Predictions of a model fitted to DFT (not first-principles results):

With ML-r²SCAN+rVV10, we obtain for MgGa2Te3S [P1] a ratio of bulk to shear moduli (K/G) of 1.9.